Estimated by a model fitted to DFT

rutile GeO2 (P4_2/mnm), complex of Mg substituting for Ge and a vanadium interstitial by ML-HSE (remark: shallow levels aren't counted) → charge-state transition level (0/-) under the CBM 0.12 eV
bixbyite In2O3 (Ia-3), complex of P substituting for O and a H interstitial (P_{O}–H_{i}) by estimated HSE (remark: shallow levels aren't counted) → charge-state transition level (4+/2+) under the CBM 1.25 eV
monoclinic HfO2 (P2_1/c), complex of Ba substituting for Hf and La substituting for Hf (Ba_{Hf}–La_{Hf}) by ML-predicted HSE (remark: shallow levels aren't counted) → charge-state transition level (+/0) under the CBM 5.21 eV
zinc-blende Si0.5Ge0.5, complex of Au substituting for Ge and Co substituting for Si (Au_{Ge}–Co_{Si}), an ordered alloy by surrogate HSE (remark: shallow levels aren't counted) → charge-state transition level (0/-) under the CBM 0.66 eV
4H-SiC (P6_3mc), complex of Bi substituting for Si and a vanadium interstitial by ML-HSE (remark: shallow levels aren't counted) → charge-state transition level (+/0) under the CBM 1.15 eV
HfZrO4 (Pc), Ga on Hf's site next to Si on Zr's site, an ordered alloy by ML-predicted HSE (remark: shallow levels aren't counted) → charge-state transition level (0/-) under the CBM 4.45 eV
zinc-blende BAs, complex of Sr substituting for B and the As vacancy (Sr_{B}–V_{As}) by ML-HSE (remark: shallow levels aren't counted) → charge-state transition level (+/0) under the CBM 1.36 eV
wurtzite AlN, complex of Cd substituting for Al and Ti substituting for Al (Cd_{Al}–Ti_{Al}) by estimated HSE (remark: shallow levels aren't counted) → charge-state transition level (0/-) under the CBM 1.49 eV
alpha-quartz SiO2 (P3221), Na on Si's site next to interstitial Cu by ML-estimated HSE (remark: shallow levels aren't counted) → charge-state transition level (2+/+) under the CBM 7.59 eV
Mg1 O1 (Fm-3m), complex of Zr substituting for Mg and a Mg interstitial (Zr_{Mg}–Mg_{i}) by ML-estimated HSE (remark: shallow levels aren't counted) → charge-state transition level (+/0) under the CBM 0.73 eV
rutile SnO2 (P42/mnm), Na on Sn's site next to Sb on Sn's site by ML-estimated HSE (remark: shallow levels aren't counted) → charge-state transition level (0/-) under the CBM 1.95 eV
β-Ga2O3 (C2/m), Be on Ga's site next to interstitial Cr by ML-predicted HSE (remark: shallow levels aren't counted) → charge-state transition level (2+/+) under the CBM 2.23 eV
zircon-type HfSiO4, complex of Ti substituting for Hf and a Mn interstitial (Ti_{Hf}–Mn_{i}) by ML-predicted HSE (remark: shallow levels aren't counted) → charge-state transition level (-/2-) under the CBM 1.12 eV
anatase TiO2 (I4_1/amd), complex of Ag substituting for Ti and a Mn interstitial (Ag_{Ti}–Mn_{i}) by ML-HSE (remark: shallow levels aren't counted) → charge-state transition level (-/2-) under the CBM 0.43 eV
zinc-blende GaAs (F-43m), complex of an As antisite on the Ga site and the Ga vacancy (As_{Ga}–V_{Ga}) by surrogate HSE (remark: shallow levels aren't counted) → charge-state transition level (+/0) under the CBM 1.26 eV
diamond cubic Si (Fd-3m), interstitial Cr next to interstitial N by surrogate HSE (remark: shallow levels aren't counted) → charge-state transition level (+/0) under the CBM 0.72 eV